This document contains no calculations or measurements, only machine-learned estimates of what each named method would give. Some random noise has been added.

The table lists the surrogate r2SCAN meta-GGA bulk-to-interface segregation energy for an extra cobalt atom between lattice sites located at the silicon (001)/tungsten monoboride (relaxed from COD 9008954) boundary (remark: an idealized interface) as -2.2 eV.
For the scandium interstitial at the iridium/silicon (110) interface (remark: an idealized interface), the surrogate r2SCAN meta-GGA segregation energy is -3.8 eV.
The table lists the surrogate r2SCAN meta-GGA interfacial segregation energy for substitutional indium on the Si site where molybdenum meets silicon (001) (remark: an idealized interface) as about -0.95 eV.
This section concerns Gd3Si5 on germanium (110) with the Ru_i defect at the interface (remark: an idealized interface), whose segregation energy per atom (most stable interface position minus a position inside the semiconductor) in surrogate r2SCAN meta-GGA is about -5.17 eV.
For the segregation energy (best interface site versus semiconductor bulk, negative values favour pile-up) of the platinum interstitial at the plane of contact between MgGa2 (relaxed from COD 1523559) and silicon (111) (remark: an idealized interface), surrogate r2SCAN meta-GGA yields -2.4 eV.
For an interstitial molybdenum atom at the interface of osmium dioxide (relaxed from COD 9007542) on SiGe (001) (remark: an idealized interface), we find the surrogate r2SCAN meta-GGA interface segregation energy (referenced to the dopant inside the semiconductor, negative if the best interface site attracts it) to be -1.3 eV.
The entry for one aluminum atom in place of a host Si atom at the buried interface of vanadium nitride-covered silicon (110) (remark: an idealized interface) records the surrogate r2SCAN meta-GGA segregation energy per atom (most stable interface position minus a position inside the semiconductor) as -2.02 eV.
Note on the HfGe (FeB type)/silicon (001) interface with scandium at an interstitial site (remark: an idealized interface): solute segregation energy (energy with the dopant at its preferred interface site less that with it in the semiconductor) with surrogate r2SCAN meta-GGA is about -3.4 eV.
Next is the P_Si substitutional defect at the interface that SiGe (001) forms with Y3Si5 (remark: an idealized interface), where surrogate r2SCAN meta-GGA puts the segregation energy (minimum dopant energy over interface sites minus its energy within the semiconductor) at -0.8 eV.
In this work, the segregation energy (dopant energy at the best interface site minus that inside the semiconductor) for a substitutional tin atom at the interface of silicon (001) with an overlayer of gold (fcc) (remark: an idealized interface) at the surrogate r2SCAN meta-GGA level is -0.7 eV.
What does surrogate r2SCAN meta-GGA give for the segregation energy (energy change on moving the dopant from inside the semiconductor to its most stable interface site) of zinc occupying one Si site at the boundary between silicon (001) and a film of PdGa5 (remark: an idealized interface)? about -1.82 eV.
What does surrogate r2SCAN meta-GGA give for the segregation energy (final minus initial energy as the dopant leaves the semiconductor interior for the best interface site) of substitutional magnesium at the buried interface of NiGa-covered silicon (111) (remark: an idealized interface)? about -2.0 eV.
The segregation energy (negative when the best interface site is more stable than a site inside the semiconductor) for a single zinc interstitial at the buried interface of a-Si0.7Ge0.3O2-covered silicon (001) (remark: an idealized interface; a learned potential made the glass), according to surrogate r2SCAN meta-GGA, is -3.32 eV.
Density functional theory with surrogate r2SCAN meta-GGA puts the best-site segregation energy (interface minus semiconductor interior) for interstitial zinc at the plane of contact between niobium and SiGe (110) (remark: an idealized interface) at -3.23 eV.
The surrogate r2SCAN meta-GGA segregation energy (final minus initial energy as the dopant leaves the semiconductor interior for the best interface site) for the gold/SiGe (001) heterointerface hosting sulfur on a host lattice site (remark: an idealized interface) is -1.61 eV.
